Machine-learning estimates, not calculations

1. wurtzite AlN in P63mc, S occupying one N site directly beside the Y_Al substitutional defect: estimated HSE06 binding energy of the 0 complex 0.17 eV
2. monoclinic HfO2, B-on-Hf substitution directly beside the Mg_Hf substitutional defect: estimated HSE06 (remark: shallow levels aren't counted) ε(-1/-3) − E_V 1.94 eV
3. zinc-blende GaAs, Si at a site normally held by As as a nearest neighbour of Ca occupying one Ga site: estimated HSE06 reaction energy gain for Ca_Ga(-1) + Si_As(-1) + h⁺ → Ca_Ga–Si_As(-1) -0.04 eV
4. h-BN in P63/mmc, complex of an O atom occupying a N site and interstitial Mn: estimated HSE06 (remark: shallow levels aren't counted) position of the 0/-1 level above the VBM 5.36 eV
5. germanium, Al on the Ge sublattice next to O substituting for Ge: ML-predicted HSE06 (remark: shallow levels aren't counted) E(0/-1) − E_VBM 0.49 eV
6. hafnon (HfSiO4), As_O-Ga_Hf pair: ML-HSE06 (remark: shallow levels aren't counted) transition level above valence band (+2/0) 2.43 eV
7. bixbyite In2O3, Li interstitial and a vacancy left by a missing In atom side by side: ML-HSE06 pair binding energy (v_In(0) + Li_i(+1) → v_In–Li_i(+1)) 0.95 eV
8. CaF2, interstitial Ge with charge 0, fluorite-type: ML-predicted r2SCAN hopping barrier for long-range diffusion 0.75 eV